Machine-learning estimates, not calculations

formula	functional	remark	W_sep [J/m2]
Fe₂B(001) on a NiAl(110) substrate	ML-r2SCAN+rVV10	-	3.9
CuAu(101) on Sr-ended SrHfO3(010) (orthorhombic perovskite structure)	ML-r2SCAN+rVV10	this method failed a lab check: a work of adhesion's change between two substrates	0.9
Pmmn CuTe(001) on P4/nmm NdSF(001)	ML-r2SCAN+rVV10	this method failed a lab check: work of separation	0.3
TiAl(110) on a BaWO₄(001) substrate	ML-r2SCAN+rVV10	this method failed a lab check: work of separation	1.4
NbIr(110) on a Mg(0001) substrate	ML-r2SCAN+rVV10	-	3.1
In(001) on a BaZnOS(110) substrate	ML-r2SCAN+rVV10	this method failed a lab check: work of separation	1
WSi₂(101) on a SiTe₂(0001) substrate	ML-r2SCAN+rVV10	-	1.2
Ru₂B₃(10-12) on a Sn(101) substrate	ML-r2SCAN+rVV10	-	2.6
MnAl(001) on a MnPt(101) substrate	ML-r2SCAN+rVV10	-	3.7
RuO₂(110) on a LaZn₅(11-21) substrate	ML-r2SCAN+rVV10	-	2.9
Pt₃Si(11-1) on a Ti₂AlN(0001) substrate	ML-r2SCAN+rVV10	-	5.3
TbHg(100) on a cubic ZnS(100) substrate	ML-r2SCAN+rVV10	this method failed a lab check: work of separation	2.8
NbAs₂(001) on a ZrB₂(0001) substrate	ML-r2SCAN+rVV10	-	3.9
Sr₂SnS₄(100) on a CuCl(110) substrate	ML-r2SCAN+rVV10	-	0.6
TiSi(001) on a Mn₅Ge₃(10-10) substrate	ML-r2SCAN+rVV10	-	2.2
Re(0001) on PtCoO2(01−12) (delafossite structure)	ML-r2SCAN+rVV10	this method has passed no lab check, and failed one on pairs that react	3.1
Pm-3n Nb3Au(100) on P-6m2 WC(10-10)	ML-r2SCAN+rVV10	-	4.4
Pd(111) on a CoPt(100) substrate	ML-r2SCAN+rVV10	-	3.8
cubic TaN(100) on a CuBS₂(103) substrate	ML-r2SCAN+rVV10	this method failed a lab check: work of separation	1.1
Mo₃Si(100) on a Ta₂AlC(0001) substrate	ML-r2SCAN+rVV10	-	5
YbIn(110) on a SiSe₂(110) substrate	ML-r2SCAN+rVV10	this method failed a lab check: work of separation	0.7
Fm-3m Pb(111) on R-3m B6As(01-12)	ML-r2SCAN+rVV10	this method failed a lab check: work of separation	1.5
Pt₂Te₃(0001) on a Na₂S(111) substrate	ML-r2SCAN+rVV10	this method failed a lab check: work of separation	0.3
MoSi₂(001) on a Cr₃C(001) substrate	ML-r2SCAN+rVV10	-	4.8
SrBiO₃(011) on a RbDyO₂(0001) substrate	ML-r2SCAN+rVV10	-	0.9
Pm-3m ThRh3(100) on Fddd TiSi2(010)	ML-r2SCAN+rVV10	-	5.1
DyH₂(111) on a NdPt₂(111) substrate	ML-r2SCAN+rVV10	-	2.2
YNi₂(100) on a LiZn(111) substrate	ML-r2SCAN+rVV10	-	2.1
MoC(10−10) (tungsten carbide structure) covered by AgMg(110)	ML-r2SCAN+rVV10	this method has passed no lab check, and failed one on pairs that react	2.6
HfSiS(001) on a ThSe(100) substrate	ML-r2SCAN+rVV10	-	0.9
Hf₃Al₃C₅(0001) on a CaZrO₃(010) substrate	ML-r2SCAN+rVV10	this method failed a lab check: work of separation	2
Hf(0001) on a Co₂B(211) substrate	ML-r2SCAN+rVV10	-	5.2